Estimated by a model fitted to DFT

ML-estimated DFT-HSE06 run on HfZrO4 [Pc], Ga on Hf's site next to Si on Zr's site, an ordered alloy (remark: shallow levels aren't counted) finished: ε(+2/+1) − Ev = 0.54 eV
ML-predicted DFT-HSE06 run on wurtzite AlN [P63mc], Fe on Al's site next to Y on Al's site (remark: shallow levels aren't counted) finished: Ec − ε(+1/0) = 5.05 eV
ML-DFT-HSE06 run on β-Si3N4, P–Si complex (P(N)–Si(N)) (remark: shallow levels aren't counted) finished: Ec − ε(+3/+2) = 5.56 eV
ML-estimated DFT-HSE06 run on monoclinic HfO2 [P21/c], interstitial Cr next to interstitial Na (remark: shallow levels aren't counted) finished: ε(+4/+3) − Ev = 1.94 eV
ML-predicted DFT-HSE06 run on monoclinic Ga2O3, S–Y complex (S(O)–Y(Ga)) (remark: shallow levels aren't counted) finished: ε(+2/0) − Ev = 1.71 eV
ML-estimated DFT-HSE06 run on C [Fd-3m], Te on C's site next to interstitial Mn (remark: shallow levels aren't counted) finished: ε(0/-1) − Ev = 4.91 eV
estimated DFT-r2SCAN run on α-quartz GeO2 [P3121, no. 152], Se hopping between interstitial positions, charge state +2 finished: migration barrier = 0.97 eV
ML-DFT-HSE06 run on hexagonal BN, Al–W complex (Al(B)–W(B)) finished: pairing energy (isolated defects minus complex) for neutral defects = 0.66 eV
ML-estimated DFT-HSE06 run on quartz (SiO2) [P3221, no. 154], K–Li complex (K(i)–Li(i)) finished: pairing energy (isolated defects minus complex) for K(i)′ + Li(i)^{•} → (K(i)–Li(i))^{×} = 2.09 eV
estimated DFT-r2SCAN run on C54 TiSi2 [Fddd, no. 70], diffusion of Si-site W via Si vacancies finished: migration barrier = 1.75 eV
ML-predicted DFT-HSE06 run on GaSb, Ca hopping between interstitial positions, charge state +2 finished: migration barrier = 1.33 eV
ML-DFT-HSE06 run on corundum (Al2O3), Ga–Ti complex (Ga(O)–Ti(Al)) finished: pairing energy (isolated defects minus complex) for Ga(O)^{×} + Ti(Al)^{×} → (Ga(O)–Ti(Al))^{×} = 1.87 eV